Estimates for ideal, clean interfaces

P6/mmm TaB2(10-12) on Fm-3m Ir2P(100) by ML-predicted r2SCAN+rVV10 => ideal work of separation (W_sep) 5.53 J m-2
copper(110) [Fm3̄m] covered by zirconium diboride (101̄1) [P6/mmm] by ML-predicted r2SCAN+rVV10 => ideal work of separation (W_sep) 3.34 J m-2